Cd₃Co₃RhSeF₁₉ (R-3, no. 148) was studied in ML-r2SCAN meta-GGA, where its mean electron effective mass equals 12.9 m_e. Within ML-r2SCAN+rVV10, YSc2InBi2S6 (P-1) is found to have a mean electron effective mass of 0.42 m_e. Within ML-r2SCAN+rVV10, LaHClF (R-3m, no. 166) is found to have a mean electron effective mass of 6.0 m_e. YBiO₃ (R-3, no. 148) was studied in ML-r2SCAN meta-GGA, where its mean electron effective mass equals 0.85 m_e. As2TeS2 (P21/c) was studied in ML-r2SCAN+rVV10, where its mean electron effective mass equals 0.52 m_e. Within ML-r2SCAN meta-GGA, Li₇P₂At (R3m, no. 160) is found to have a mean electron effective mass of 0.40 m_e. Within ML-r2SCAN meta-GGA, Ti₂Rh₂SSn (Pm, no. 6) is found to have a mean electron effective mass of 0.91 m_e. Within ML-r2SCAN meta-GGA, SrYAtO₆ (P-31c, no. 163) is found to have a mean electron effective mass of 0.86 m_e. Within ML-r2SCAN meta-GGA, NaLiMgZnN₂ (P2₁, no. 4) is found to have a mean electron effective mass of 0.252 m_e. C19H16N2OS (P1) was studied in ML-r2SCAN+rVV10, where its mean electron effective mass equals 6.4 m_e. Within ML-r2SCAN meta-GGA, Ac₂MgZrO₆ (P2₁/c, no. 14) is found to have a mean electron effective mass of 1.50 m_e. BaSr₃Mn₄O₁₂ (P4/nmm, no. 129) was studied in ML-r2SCAN+U, where its mean electron effective mass equals 0.41 m_e.